ML estimates for materials that may not exist

ML-r²SCAN with HSE06 band edges gives β-Ga2O3(-201) contacted by Ti3AlC2 (remark: this method failed a lab check) an n-type Schottky barrier height of -0.4 eV.
ML-r²SCAN with HSE06 band edges predicts that O-terminated diamond(001) contacted by V3Pd (remark: this method failed a lab check) has an n-type Schottky barrier height of 2.8 eV.
ML-r²SCAN with HSE06 band edges predicts that β-Ga2O3(-201) contacted by RhGe (remark: this method failed a lab check) has an n-type Schottky barrier height of 0.6 eV.
ML-r²SCAN with HSE06 band edges gives InGaP2(001) contacted by Zr6FeAl2 (remark: this method failed a lab check) an n-type Schottky barrier height of 0.7 eV.
ML-r²SCAN with HSE06 band edges predicts that Ge(001) contacted by NbSn2 (remark: this method failed a lab check) has an n-type Schottky barrier height of 0.6 eV.
ML-r²SCAN with HSE06 band edges predicts that c-BN(110) contacted by YAu (remark: this method failed a lab check) has an n-type Schottky barrier height of 2.6 eV.
ML-r²SCAN with HSE06 band edges predicts that InAlAs2(001) contacted by ErAu (remark: this method failed a lab check; 4f levels left out) has an n-type Schottky barrier height of 0.2 eV.
ML-r²SCAN with HSE06 band edges gives 3C-SiC(110) contacted by ZrIr3 (remark: this method failed a lab check) an n-type Schottky barrier height of 0.7 eV.
ML-r²SCAN with HSE06 band edges gives YCo2 on O-terminated diamond(001) (remark: this method failed a lab check) an n-type Schottky barrier height of 3.8 eV.
ML-r²SCAN with HSE06 band edges predicts that ErH2 on Ge(111) (remark: this method failed a lab check; 4f levels left out) has an n-type Schottky barrier height of 0.4 eV.
ML-r²SCAN with HSE06 band edges predicts that Ga2AsSb(001) contacted by ErSi (remark: this method failed a lab check; 4f levels left out) has an n-type Schottky barrier height of -0.1 eV.
ML-r²SCAN with HSE06 band edges gives Pt2Si on ZnO(000-1) (remark: this method failed a lab check) an n-type Schottky barrier height of 0.6 eV.